Surrogate-model predictions

* Ti$_{3}$AlC$_{2}$(0001) (P6$_{3}$/mmc) deposited on Hf$_{2}$Ge(112) (I4/mcm): ML-estimated r2SCAN+rVV10 interface separation energy 3.84 J m-2